# Values estimated by a neural network for possibly hypothetical materials (not calculations)

ML-PBEsol+U run on SrV2O5 in Pmmn, No. 59 (remark: without LO-TO splitting) finished: highest zone-center phonon = 942 cm-1
ML-HSE06 hybrid DFT run on tristrontium phosphate in R-3m, No. 166, hydrogen at an interstitial site (remark: further charges may be stable) finished: transition level above valence band (+1/0) = 4.8 eV
ML-HSE06+SOC run on junction between In0.4375Ga0.5625As0.9375Sb0.0625 and ZnSe on InAs(001) (remark: this method failed a lab check) finished: hole barrier from the first layer into the second = 0.7 eV
ML-r2SCAN+rVV10 run on two-layer KCTeO3F3 slab (remark: this method failed a lab check) finished: work of separation = 0.24 J/m²
ML-r2SCAN meta-GGA run on Sr3Ir on amorphous Al2O3 with 4.5 O/nm² between them (remark: a learned potential made the glass; this method failed a lab check) finished: effective work function = 3.2 eV
ML-r2SCAN+rVV10 run on NaAlSn5 in Cmc2_1, No. 36 finished: formation energy = 0.0 eV/atom
ML-r2SCAN meta-GGA run on CaCoPN in P4/nmm, No. 129, (100) slab finished: adsorption energy of N by r2SCAN = 0.0 eV
ML-HSE06 hybrid DFT run on ordered Mg0.5Cd0.5O in Pmc2_1, No. 26, (110) slab, from the bulk band edges finished: ionization potential = 6.6 eV